Cu<sub>7</sub>Si<sub>3</sub>Sb<sub>14</sub>As<sub>2</sub>S<sub>31</sub> [Pnc2]
functional: ML-r²SCAN+rVV10
mean electron effective mass: 1.23 m_e